Machine-learning estimates for materials that may not exist (not calculations):

When orthorhombic Al<sub>2</sub>Sr<sub>3</sub>N<sub>4</sub> [P2<sub>1</sub>2<sub>1</sub>2<sub>1</sub>] is calculated with ML-HSE06, the predicted band gap is 3.18 eV. We ran ML-r2SCAN+rVV10 on orthorhombic TiInSr<sub>2</sub>S<sub>5</sub> [Cmc2<sub>1</sub>] and found that its bulk modulus is 53 GPa. We ran ML-r2SCAN on cubic Ir<sub>5</sub>Nb<sub>3</sub> [I2<sub>1</sub>3] and found that its bulk modulus is 300 GPa. We ran ML-r2SCAN on a tetragonal In<sub>2</sub>V<sub>3</sub>(110) slab [I4/mmm] and found that its surface energy is 1.36 J/m². We ran ML-r2SCAN on Sc2TiZnHf [P4/nmm] and found that its predicted band gap is 0.00 eV. We ran ML-r2SCAN+rVV10 on the TaS<sub>2</sub>/ML MoTe<sub>2</sub> contact and found that its unrelaxed work of separation is 0.36 J/m². We ran ML-r2SCAN+rVV10 on amorphous Ba–Hf–Ti–O (22.4 at.% Ba, 13.5 at.% Hf, 4.9 at.% Ti and 59.2 at.% O) (remark: a learned potential made the glass) and found that its density is 6.23 g/cm³. We ran ML-r2SCAN on rhombohedral Sn<sub>2</sub>Al<sub>5</sub> [R-3m] and found that its bulk modulus is 69 GPa. When FeS in bilayer form is calculated with ML-r2SCAN+rVV10 (remark: this method failed a lab check), the work of separation is 0.329 J/m². When Ag3Sb on Ge(110) is calculated with ML-r2SCAN with HSE06 band edges (remark: this method failed a lab check), the electron barrier is 0.66 eV. We ran ML-r2SCAN on AgAl on amorphous Al2O3 (remark: a learned potential made the glass) and found that its unrelaxed work of separation is 1.29 J/m². We ran ML-r2SCAN+rVV10 on monoclinic Pb<sub>3</sub>Ag<sub>8</sub>Cd<sub>6</sub>Cs<sub>9</sub>Br<sub>43</sub> [Cm] and found that its predicted band gap is 0.00 eV. We ran ML-r2SCAN+rVV10 on a neutral missing S atom (v<sub>S</sub>) in rhombohedral Sc<sub>2</sub>CuKS<sub>4</sub> [R3m] (S-rich conditions) and found that its formation energy is 3.72 eV. When hexagonal NiGeCd [P6<sub>3</sub>/mmc] is calculated with ML-HSE06, the predicted band gap is 0.00 eV. When AgPd(SO4)2 [C2/m] is calculated with ML-r2SCAN, the static dielectric constant is 12.1. When the (110) surface of MgNiRhGe [F-43m] is calculated with ML-r2SCAN, the adsorption energy of H by r2SCAN is -0.67 eV.